Surrogate-model predictions:

According to ML-r²SCAN+U, CaBeFeTaO6 [R3] has an estimated band-gap energy of 2.84 eV.
According to ML-r2SCAN meta-GGA, Fe₃Cr₃La₁₀ [P4mm, #99] has an estimated band-gap energy of 0.00 eV.
At the ML-r2SCAN meta-GGA level, Tl₂Mn₆ScSrAs₇P [R3m, #160] shows an estimated band-gap energy of 0.00 eV.
At the ML-r2SCAN meta-GGA level, Pt₂HoSi [Pnma, #62] (remark: 4f levels left out) shows an estimated band-gap energy of 0.00 eV.
According to ML-r²SCAN+rVV10, Bi₅Sn₃Tb [R3m, #160] (remark: 4f levels left out) has an estimated band-gap energy of 0.00 eV.
According to ML-r²SCAN+rVV10, Ba₃GeAs [P4mm, #99] has an estimated band-gap energy of 0.00 eV.
At the ML-r²SCAN+rVV10 level, CaY3Rh8 [R3m] shows an estimated band-gap energy of 0.00 eV.
According to ML-r2SCAN meta-GGA, Sc4Pt7Ga6 [Im-3m] has an estimated band-gap energy of 0.00 eV.
According to ML-r2SCAN meta-GGA, SnMg₂₃Y₆ [Fm3̄m, #225] has an estimated band-gap energy of 0.00 eV.
According to ML-r²SCAN+rVV10, Tc₂Mn₃O₁₀ [R3̄m, #166] has an estimated band-gap energy of 0.41 eV.
At the ML-r2SCAN meta-GGA level, ZnAuCaSr [Amm2, #38] shows an estimated band-gap energy of 0.00 eV.
At the ML-r²SCAN+rVV10 level, C₆H₁₈N₈O₆S₂ [Cc, #9] shows an estimated band-gap energy of 3.67 eV.
According to ML-r2SCAN meta-GGA, ZrCuTlF₇ [Cmcm, #63] has an estimated band-gap energy of 1.46 eV.
At the ML-r2SCAN meta-GGA level, ZrB₃Os₂ [P4/mmm, #123] shows an estimated band-gap energy of 0.00 eV.
According to ML-r2SCAN meta-GGA, Mn₂TaCaAs₃ [P222₁, #17] has an estimated band-gap energy of 0.00 eV.
At the ML-r2SCAN meta-GGA level, ω-Al₇Cu₂Rh shows an estimated band-gap energy of 0.00 eV.
According to ML-r2SCAN meta-GGA, Rh₆Ag₅Ca [Immm, #71] has an estimated band-gap energy of 0.00 eV.
According to ML-GGA-PBEsol, ZnIr₂Fe₂Ti₂P [R3̄m, #166] has an estimated band-gap energy of 0.00 eV.
According to ML-r2SCAN meta-GGA, ZnLaCa [P6̄2m, #189] has an estimated band-gap energy of 0.00 eV.
According to ML-r2SCAN meta-GGA, Pt₂CrSi₃ [Pmc2₁, #26] has an estimated band-gap energy of 0.00 eV.
According to ML-r²SCAN+rVV10, V₃RhTe₈ [C2/m, #12] has an estimated band-gap energy of 0.00 eV.
At the ML-r2SCAN meta-GGA level, Fe₂Ni₂La [Cmcm, #63] shows an estimated band-gap energy of 0.00 eV.
According to ML-r²SCAN+rVV10, CrAgP₂S₆ [C2/c, #15] has an estimated band-gap energy of 1.36 eV.
At the ML-r²SCAN+rVV10 level, InTl₃Ba₆O₆ [Cmcm, #63] shows an estimated band-gap energy of 0.00 eV.
According to ML-r2SCAN meta-GGA, AlNdO₃ [Pnma, #62] (remark: 4f levels left out) has an estimated band-gap energy of 5.10 eV.
At the ML-r²SCAN+U+rVV10 level, Tm₂Sn₂O₇ [C2/m, #12] (remark: 4f levels left out) shows an estimated band-gap energy of 3.25 eV.
According to ML-r²SCAN+rVV10, CdRbAs [P4/nmm, #129] has an estimated band-gap energy of 0.41 eV.
At the ML-r²SCAN+rVV10 level, Y₄TeSe₄S [I4mm, #107] shows an estimated band-gap energy of 0.64 eV.
At the ML-r2SCAN meta-GGA level, Y₃Sr [Pnma, #62] shows an estimated band-gap energy of 0.00 eV.
According to ML-r2SCAN meta-GGA, Lu₂Ca₃Li₄Ge₈ [P4̄m2, #115] has an estimated band-gap energy of 0.00 eV.
According to ML-r²SCAN+rVV10, Sb8TeSe10O [P-3] has an estimated band-gap energy of 0.90 eV.
According to ML-r2SCAN meta-GGA, CuCo₂Sr₂ [Immm, #71] has an estimated band-gap energy of 0.00 eV.